Surrogate-model predictions for known or invented materials (not first-principles results):

When the IrSn2/diamond(111) interface is calculated with ML-r²SCAN, the γ_int is 3.9 J m⁻².

When the Mg2Cu/boron phosphide (110) interface is calculated with ML-r²SCAN, the γ_int is 1.3 J m⁻².

We ran ML-r²SCAN on the iridium ditelluride/germanium(001) interface and found that its γ_int is 0.6 J m⁻².

When the Zr5Si3/c-BN(001) interface is calculated with ML-r²SCAN, the γ_int is 3.4 J m⁻².

When the Mg3La/aluminum arsenide (001) interface is calculated with ML-r²SCAN, the γ_int is -0.6 J m⁻².

When the yttrium monosilicide/aluminum antimonide (001) interface is calculated with ML-r²SCAN, the γ_int is 0.2 J m⁻².

When the barium monogermanide/gallium nitride (10-10) interface is calculated with ML-r²SCAN, the γ_int is 1.1 J m⁻².

When the YPt3/gallium arsenide (001) interface is calculated with ML-r²SCAN, the γ_int is 0.2 J m⁻².

When the Nb6C5/InGaAs2(001) interface is calculated with ML-r²SCAN, the γ_int is 1.1 J m⁻².

When the hafnium disilicide/beryllium telluride (001) interface is calculated with ML-r²SCAN, the γ_int is 0.5 J m⁻².

We ran ML-r²SCAN on MoIr3 on Ge(110) and found that its γ_int is 1.0 J m⁻².

When the TaNi3/InAlAs2(001) interface is calculated with ML-r²SCAN, the γ_int is 1.1 J m⁻².